Estimates, from a fitted model

Columns: ML-estimated incompressibility [GPa]; ML-estimated Debye temperature Θ_D [K]
Os3O: 330, 310
YbSe2: 70, 207
Ni4Sb1.77Sn10.23: 90, 245
Nd0.2Ti0.8O1.9009 (P42/nmc, no. 137): 160, 541
Zr5Ni4: 120, 270
CeEuO3: 130, 362
Gd2PbGa2O7: 130, 369
PtH: 210, 262
Re3O7Br7: 13, 140
Sn2GePd3Se10: 25, 174
ZnFe2S4: 75, 344
AgGe2P3: 80, 344
K1.21Na0.79MgSi2O6: 68, 535
MoAsRh: 210, 336
Sb2S8Pd3: 24, 199
Rh0.98Pd0.02: 270, 487
CoTe0.91O0.09: 65, 235
Ba2ZnFe2CuF14: 54, 325
EuI: 21, 140
RbFe5Pd17: 160, 286
Li0.33Co0.67O: 150, 538
Cr0.05Hf0.95C0.97: 240, 545
BaGd2Al2O7: 160, 506